Machine-learned estimates follow: all values approximate what the named method would give, and none is a calculation or measurement. Some random noise has been added.

[ML-HSE06] The neutral-pair binding energy for C substituting for Ge and one Ru atom in place of a host Si atom on neighbouring sites in SiGe, ordered as zinc blende (the real alloy is random) is 0.8 eV.
Density functional theory with ML-HSE06 puts the defect-pair binding energy (all species neutral, positive for attraction) for the nearest-neighbour configuration of the Zr interstitial and Fe on the Si sublattice in Si at about 1.8 eV.
For the Al (fcc)/Ge(001) interface with the Be_Ge substitutional defect (remark: an idealized interface), the segregation energy at the ML-r2SCAN level of theory is about -0.6 eV.
The ML-r2SCAN functional places the film-substrate work of separation (including relaxation, with the impurity remaining on the surface where it is more stable) for the Ag(111)-on-baddeleyite-type HfO2(111) interface carrying S at an areal density of 8.2 nm^-2 (remark: not checked against measurements) at 0.20 J/m².
For a layer of Rh(001) on a substrate of β-gallia-type Ga2O3(100) with S at a coverage of 1.11 ML sandwiched between them (remark: not checked against measurements), the relaxed adhesion energy (work per area to split the interface, minimized over which surface keeps the impurity) expected from ML-r2SCAN is 0.0 J/m2.
The short answer is that the ML-r2SCAN relaxed interfacial work of separation for the interface between Sb(0001) and GaN(11-20) (wurtzite structure) containing an amount of C equivalent to 1.29 ML (remark: not checked against measurements) is 0.1 J/m².
Next is interstitial Pd placed at the V3Ge-on-Si(111) interface (remark: an idealized interface), where ML-r2SCAN puts the bulk-to-interface segregation energy at -1.7 eV.
The binding energy obtained with ML-HSE06 for diamond containing the B_i defect and an interstitial Ni atom as nearest neighbours (remark: all defects neutral) is 3.6 eV.
Note that the ML-r2SCAN interfacial dopant segregation energy for an interstitial Ag atom located at the Si(110)/Sn (white tin) boundary (remark: an idealized interface) is -2.15 eV.
Result for the Mo-on-Ga substitution and an extra S atom between lattice sites side by side in GaN (P63mc), ML-HSE06 level, neutral-state binding energy: 1.8 eV.
Evaluating the relaxed interfacial work of separation for a film of Pt(001) on Pd2Si(11-21) (Fe2P structure) with 9.4 N atoms per square nanometre at the interface (remark: this method has passed no lab check, and failed one on pairs that react) with ML-r2SCAN+rVV10 gives 1.5 J/m².
